Surrogate-model predictions

| compound | symmetry | system | theory | result |
|---|---|---|---|---|
| diamond cubic Si | Fd-3m | Pd on Si's site next to Pt on Si's site | ML-predicted HSE06 | pair binding energy for (Pd_Si-Pt_Si)[2+] from Pd_Si[1+] + Pt_Si[1+] (energy released on pairing) 0.8 eV |
| Cu2O | Pn-3m | B migration by the interstitial mechanism, cuprite, charge +3 | ML-r2SCAN | migration barrier 1.03 eV |